According to ML-r2SCAN + spin-orbit coupling, Ga2TeS5 (space group P3_1) has a r2SCAN E_g w/ SOC of 1.85 eV.
At the ML-r2SCAN + spin-orbit coupling level, C2H5ClMn (space group Pca2_1) shows a r2SCAN E_g w/ SOC of 3.33 eV.
At the ML-r2SCAN + spin-orbit coupling level, RaLa2(VO6)(O2) (space group P-1) shows a r2SCAN E_g w/ SOC of 1.97 eV.
According to ML-r2SCAN + spin-orbit coupling, SrTeSe3 (space group Pnma) has a r2SCAN E_g w/ SOC of 0.96 eV.
According to ML-r2SCAN + spin-orbit coupling, MgB20H14N (space group Cc) has a r2SCAN E_g w/ SOC of 2.82 eV.
At the ML-r2SCAN + spin-orbit coupling level, C7H9IrClPO4 (space group P-1) shows a r2SCAN E_g w/ SOC of 3.25 eV.
According to ML-r2SCAN + spin-orbit coupling, RbBi (space group P21/c) has a r2SCAN E_g w/ SOC of 0.42 eV.
At the ML-r2SCAN + spin-orbit coupling level, C10H22Br4N2Pd (space group P3_221) shows a r2SCAN E_g w/ SOC of 1.62 eV.
At the ML-r2SCAN + spin-orbit coupling level, Ni3ScRhO6 (space group R3m) shows a r2SCAN E_g w/ SOC of 1.03 eV.
According to ML-r2SCAN + spin-orbit coupling, Ba3Ca3Bi2N2 (space group P6_3/mmc) has a r2SCAN E_g w/ SOC of 0.60 eV.
According to ML-r2SCAN + spin-orbit coupling, Ba5PrCoHf5O18 (space group R3) (remark: 4f levels left out) has a r2SCAN E_g w/ SOC of 2.33 eV.
At the ML-r2SCAN + spin-orbit coupling level, HgCa3O4 (space group Pmn2_1) shows a r2SCAN E_g w/ SOC of 1.83 eV.
According to ML-r2SCAN + spin-orbit coupling, C16H14MnN3O4 (space group P-1) has a r2SCAN E_g w/ SOC of 2.14 eV.
According to ML-r2SCAN + spin-orbit coupling, K2Li2GeTe4 (space group Fmm2) has a r2SCAN E_g w/ SOC of 0.81 eV.
According to ML-r2SCAN + spin-orbit coupling, C6H6AgNO4 (space group P4) has a r2SCAN E_g w/ SOC of 2.81 eV.
According to ML-r2SCAN + spin-orbit coupling, PbH4P5Cl (space group P1) has a r2SCAN E_g w/ SOC of 1.82 eV.
At the ML-r2SCAN + spin-orbit coupling level, C15H8IAu2FO (space group Pc) shows a r2SCAN E_g w/ SOC of 1.96 eV.
According to ML-r2SCAN + spin-orbit coupling, TlV3O6(SO3)2 (space group P6_3) has a r2SCAN E_g w/ SOC of 2.09 eV.
At the ML-r2SCAN + spin-orbit coupling level, Ca3GeAs4Se7S3 (space group C2/m) shows a r2SCAN E_g w/ SOC of 0.81 eV.
According to ML-r2SCAN + spin-orbit coupling, C16H10ClF3N2O (space group P-1) has a r2SCAN E_g w/ SOC of 2.70 eV.
At the ML-r2SCAN + spin-orbit coupling level, Ba2RaHf2HgS8 (space group P-1) shows a r2SCAN E_g w/ SOC of 1.44 eV.
At the ML-r2SCAN + spin-orbit coupling level, C13H15Cl2GeO (space group P2_1) shows a r2SCAN E_g w/ SOC of 3.05 eV.
According to ML-r2SCAN + spin-orbit coupling, Mg2Ag2Ge3Pt3Br18 (space group P1) has a r2SCAN E_g w/ SOC of 1.36 eV.
At the ML-r2SCAN + spin-orbit coupling level, Cs5AuO2Cl2 (space group Pbam) shows a r2SCAN E_g w/ SOC of 2.17 eV.